Surrogate-model predictions for materials that may not exist:

Ba₂Mg₂OSe₂F₂ in I4/mmm, no. 139, barium vacancy migration, ion charge: 2, path: the easiest by ML-r2SCAN on a learned potential's paths → diffusion energy barrier 1.97 eV
TaAl in Pm-3m, Ta migration by the vacancy mechanism, path: the easiest by ML-r2SCAN on a learned potential's paths → diffusion energy barrier 1.76 eV
beryllium selenide (BeSe) in P6₃mc, no. 186, interstitial beryllium (Beᵢ) diffusion, ion charge: 2, path: the easiest by ML-r2SCAN on a learned potential's paths → diffusion energy barrier 0.41 eV
ordered Cd₀.₅Mg₀.₅Se in R3m, no. 160, interstitial selenium (Seᵢ) diffusion, path: the easiest by ML-HSE06 on a learned potential's paths → diffusion energy barrier 0.39 eV
Nb₄Cd₃GeMoO₁₄ in P2₁, no. 4, cadmium vacancy migration, ion charge: 2, path: the easiest by ML-r2SCAN+rVV10 on a learned potential's paths → diffusion energy barrier 1.03 eV
Pt₈Te in I4/mmm, no. 139, interstitial platinum (Ptᵢ) diffusion, path: the easiest by ML-r2SCAN on a learned potential's paths → diffusion energy barrier 0.82 eV
Li₃LuBr₆ in C2, no. 5, lutetium vacancy migration, ion charge: 2, path: the easiest by ML-r2SCAN+rVV10 on a learned potential's paths → diffusion energy barrier 1.25 eV
Ho₆ErS₈ in Fm3̄m, no. 225, sulfur vacancy migration, path: the easiest by ML-r2SCAN on a learned potential's paths → diffusion energy barrier 2.55 eV